Estimates, from a fitted model

Nominal ML-estimated longitudinal sound velocity of Zn0.43Co0.57Se: 3.8 km/s